According to ML-RPBE, hexagonal CoCaOS (11-20) in P6_3mc has a RPBE ΔE_ads(*C) of 4.1 eV.

At the ML-r2SCANh level, triclinic Mo6NbMnSr24N32 in P1 shows an estimated E_gap of 1.7 eV.

According to ML-DFT-r2SCAN, orthorhombic GaAu2Rb (001) in Pmna has a WF of 2.7 eV.

According to ML-DFT-r2SCAN, Ge3Pd2Pt3Rh in C2/m has a resistivity ρ at 300 K of 26 micro-ohm cm.